Machine-learning estimates for real and hypothetical materials

Calculations on the (001) surface of Sn2SiS4 (P21/c, No. 14) with ML-r2SCAN+rVV10 yield an ionization potential of 5.8 eV.
With ML-r²SCAN, we obtain for the (105) surface of tribarium silicate (I4/mcm, No. 140) an ionization potential of 3.2 eV.
Calculations on the (310) surface of Mn3Fe15BiO30 (Ima2, No. 46) with ML-r²SCAN yield an ionization potential of 5.7 eV.
Calculations on the (10-10) surface of NdBeGeBN4 (P31c, No. 159) with ML-r²SCAN (remark: 4f levels left out) yield an ionization potential of 4.2 eV.
With ML-r²SCAN, we obtain for the (010) surface of Li3AlHfO5 (Cm, No. 8) an ionization potential of 5.6 eV.
Calculations on the (100) surface of Rh3P2O2F11 (C2/c) with ML-r2SCAN+rVV10 yield an ionization potential of 6.5 eV.
With ML-r2SCAN+rVV10, we obtain for the (010) surface of Tl2NpO6 (Pbcn, No. 60) an ionization potential of 6.7 eV.
With ML-r²SCAN, we obtain for the (10-1) surface of TaPO5 (C2/c, No. 15) an ionization potential of 8.4 eV.
Calculations on the (100) surface of Al2Ga8SiS9 (I-43m) with ML-r2SCAN+rVV10 yield an ionization potential of 5.6 eV.
With ML-r2SCAN+rVV10, we obtain for the (041) surface of K6Zn2CdF12 (Pbam, No. 55) an ionization potential of 6.0 eV.
Calculations on the (010) surface of SrLaCrMoO6 (Pc) with ML-r²SCAN yield an ionization potential of 4.0 eV.
Calculations on the (102) surface of Sn2TeS3 (P21) with ML-r2SCAN+rVV10 yield an ionization potential of 5.9 eV.
With ML-r²SCAN, we obtain for the (001) surface of Li4ZnN2 (Immm, No. 71) an ionization potential of 2.8 eV.
With ML-r²SCAN, we obtain for the (110) surface of gallium antimonide (F-43m, No. 216) an ionization potential of 4.7 eV.
Calculations on the (010) surface of CsGdZnO3 (Cmcm) with ML-r²SCAN yield an ionization potential of 2.8 eV.
With ML-r²SCAN, we obtain for the (210) surface of In2HfO5 (Pnma, No. 62) an ionization potential of 6.8 eV.
With ML-r2SCAN+rVV10, we obtain for the (001) surface of HfGa2As4Se5S29 (P-1, No. 2) an ionization potential of 6.0 eV.
With ML-r2SCAN+rVV10, we obtain for the (100) surface of SiC6Lu2H18Cl4 (P21/c, No. 14) an ionization potential of 6.6 eV.
With ML-r²SCAN, we obtain for the (11-20) surface of CsRb3InHf2ZrSbO12 (P3m1) an ionization potential of 5.5 eV.
With ML-r2SCAN+rVV10, we obtain for the (100) surface of CsCl-type ammonium chloride (P-43m, No. 215) an ionization potential of 6.9 eV.
Calculations on the (20-1) surface of Cu2CrAlSe2S2 (C2, No. 5) with ML-r²SCAN yield an ionization potential of 5.4 eV.
With ML-r²SCAN, we obtain for the (001) surface of beta-K2SO4-type potassium selenate an ionization potential of 5.9 eV.
Calculations on the (013) surface of phosphorus sesquisulfide (Pnma, No. 62) with ML-r2SCAN+rVV10 yield an ionization potential of 6.3 eV.
Calculations on the (112) surface of CaInCrS4 (Imma, No. 74) with ML-r2SCAN+rVV10 yield an ionization potential of 5.4 eV.
Calculations on the (100) surface of LaInI2Cl4 (C2, No. 5) with ML-r²SCAN yield an ionization potential of 7.3 eV.
Calculations on the (11-20) surface of LaBi2Te4I (R3m) with ML-r2SCAN+rVV10 yield an ionization potential of 5.2 eV.
Calculations on the (001) surface of Hg2MgS3 (Imm2, No. 44) with ML-r²SCAN yield an ionization potential of 6.2 eV.
With ML-r²SCAN, we obtain for the (2-1-13) surface of K2GeTeO6 (R3) an ionization potential of 5.2 eV.
Calculations on the (0001) surface of CaVSeO6 (P-31c, No. 163) with ML-r²SCAN yield an ionization potential of 4.2 eV.
Calculations on the (11-22) surface of BiGeAsO6 (P312) with ML-r²SCAN yield an ionization potential of 6.9 eV.
With ML-r²SCAN, we obtain for the (001) surface of Lu(GeF4)F (P21, No. 4) an ionization potential of 7.4 eV.
With ML-r2SCAN+U, we obtain for the (01-12) surface of tricalcium tungstate (R-3, No. 148) an ionization potential of 4.8 eV.